All values below are estimates from a machine-learned model of what the named method would give, not calculations or measurements. Some random noise has been added.

Estimated defect-pair binding energy (all species neutral, positive for attraction) for the nearest-neighbour pair of one Br atom in place of a host Si atom and a single Sc atom replacing Si in SiGe (F-43m) (ML-predicted HSE06): about 1.3 eV.
The short answer is that the ML-predicted HSE06 defect-pair binding energy for the nearest-neighbour pair of one S atom in place of a host Ge atom and the Ru_i defect in Ge (remark: all defects neutral) is 1.8 eV.
If you need the interstitial-to-cluster binding energy for one Cu atom in an interstitial position added to a monovacancy with four Se substituted in its first shell in germanium (remark: all defects neutral), ML-predicted HSE06 gives about 1.5 eV.
Modelling a single GaAs2V defect in germanium with ML-predicted HSE06, one finds that the cluster binding energy (isolated neutral vacancy and dopants minus the neutral cluster) is about 3.9 eV.
Here the binding energy (cost of moving the two defects far apart, all species neutral) for the F interstitial immediately neighbouring one Na atom in place of a host Si atom in Si is given by ML-predicted HSE06 as 2.5 eV.
The ML-predicted HSE06 binding energy (cost of moving the two defects far apart, all species neutral) for Se occupying one Ge site adjacent to one Cl atom in place of a host Ge atom in Ge (Fd-3m) is 2.1 eV.
Density functional theory with ML-predicted HSE06 puts the complex binding energy (sum of the two neutral formation energies minus that of the neutral pair) for Si with Sc on a host lattice site sitting right next to C at an interstitial site at 2.6 eV.
What does ML-predicted HSE06 give for the binding energy (drop in energy from two distant neutral defects to one neutral pair) of a substitutional Cd atom with a substitutional Sc atom as its nearest neighbour in silicon? 1.44 eV.
This section concerns the first-neighbour pair formed by Na at an interstitial site and the Mg-on-Ge substitution in Ge (remark: all defects neutral), whose defect-defect binding energy in ML-predicted HSE06 is 1.8 eV.
ML-predicted HSE06 puts the pairwise binding energy for substitutional Fe immediately neighbouring a substitutional Ba atom in silicon (remark: all defects neutral) at about 1.7 eV.
With ML-predicted HSE06, the neutral-interstitial binding energy for a single Cl interstitial trapped by the BiV complex in silicon is 3.3 eV.
Question: For a defect pair in Ge with the S interstitial next to substitutional F on the Ge site, what is the binding energy (cost of moving the two defects far apart, all species neutral) in ML-predicted HSE06? Answer: about 2.71 eV.
Estimated neutral complex binding energy for the Ta-on-Si substitution directly beside the Ta_Ge substitutional defect in SiGe (ML-predicted HSE06): about 1.88 eV.
If ML-predicted HSE06 is used for Ge (Fd-3m) with Sn substituting for Ge sitting right next to substitutional F, the resulting pair binding strength (energy by which the neutral pair lies below its separate neutral constituents) is about 0.89 eV.
The ML-predicted HSE06 value of the pairing energy (isolated neutral defects minus neutral pair, positive if bound) for the 1NN complex of Sr occupying one Ge site with the Zr_i defect in Ge (Fd-3m) is 2.7 eV.
